According to ML-r²SCAN+rVV10, monolayer MoSi2N4 on Ir(110) has a work of separation without relaxation of 0.77 J m⁻².

According to ML-r²SCAN+rVV10, the Ag(100)/ML GaTe junction has a work of separation without relaxation of 0.63 J m⁻².

At the ML-r²SCAN+rVV10 level, monolayer Bi2Se3 on Zn(10-10) shows a work of separation without relaxation of 0.42 J m⁻².

According to ML-r²SCAN+rVV10, monolayer BiOCl on NbC(100) has a work of separation without relaxation of 0.46 J m⁻².

According to ML-r²SCAN+rVV10, monolayer MoSSe (Se side down) on PdBi2 has a work of separation without relaxation of 0.35 J m⁻².

At the ML-r²SCAN+rVV10 level, the Pd(100)/ML PtSe2 junction shows a work of separation without relaxation of 1.79 J m⁻².

According to ML-r²SCAN+rVV10, the Nb(110)/ML MoS2 junction has a work of separation without relaxation of 2.29 J m⁻².

According to ML-r²SCAN+rVV10, the Ti(11-20)/ML HfS2 junction has a work of separation without relaxation of 3.75 J m⁻².

At the ML-r²SCAN+rVV10 level, the Pt3Sn(111)/ML ZrS2 junction shows a work of separation without relaxation of 1.05 J m⁻².

At the ML-r²SCAN+rVV10 level, the Cu(100)/ML WSi2N4 junction shows a work of separation without relaxation of 0.48 J m⁻².

According to ML-r²SCAN+rVV10, monolayer BiOCl on AuAl2(111) has a work of separation without relaxation of 0.35 J m⁻².

According to ML-r²SCAN+rVV10, the Ca2N/ML GaTe junction has a work of separation without relaxation of 1.48 J m⁻².

According to ML-r²SCAN+rVV10, the Cu3Au(111)/ML GaTe junction has a work of separation without relaxation of 0.73 J m⁻².

According to ML-r²SCAN+rVV10, the ZrSiTe/ML InSe junction has a work of separation without relaxation of 0.26 J m⁻².

According to ML-r²SCAN+rVV10, the VN(100)/ML α-In2Se3 (octahedral In down) junction has a work of separation without relaxation of 0.75 J m⁻².

According to ML-r²SCAN+rVV10, the In(101)/ML PbI2 junction has a work of separation without relaxation of 0.26 J m⁻².

According to ML-r²SCAN+rVV10, the CoSi2(110)/ML ZrS2 junction has a work of separation without relaxation of 0.78 J m⁻².

According to ML-r²SCAN+rVV10, monolayer BiOCl on Mg(0001) has a work of separation without relaxation of 0.33 J m⁻².

At the ML-r²SCAN+rVV10 level, the HfSiS/ML SnSe junction shows a work of separation without relaxation of 0.38 J m⁻².

According to ML-r²SCAN+rVV10, the Zn(0001)/ML arsenene junction has a work of separation without relaxation of 0.47 J m⁻².

At the ML-r²SCAN+rVV10 level, monolayer PdSe2 on ZrSiSe shows a work of separation without relaxation of 0.27 J m⁻².

According to ML-r²SCAN+rVV10, monolayer GaS on Cr(110) has a work of separation without relaxation of 1.52 J m⁻².

At the ML-r²SCAN+rVV10 level, monolayer WSSe (S side down) on Au(110) shows a work of separation without relaxation of 0.76 J m⁻².

At the ML-r²SCAN+rVV10 level, the Nb(100)/ML GaS junction shows a work of separation without relaxation of 5.94 J m⁻².